Within ML-hybrid DFT (HSE06), monoclinic Ca₄HfN₄ (P2/m, No. 10) is found to have a predicted bandgap of 2.10 eV. Within ML-hybrid DFT (HSE06), monoclinic niobium pentafluoride (NbF₅) (C2/c, No. 15) is found to have a predicted bandgap of 7.05 eV. Within ML-DD-RSH-CAM with spin-orbit coupling, rhombohedral Pt₃Ba₂O₈ (R3̄m, No. 166) is found to have a predicted bandgap of 3.27 eV. Within ML-hybrid DFT (HSE06), monoclinic CaNa₃Tl₄SbTe₃ (C2/m, No. 12) is found to have a predicted bandgap of 0.75 eV.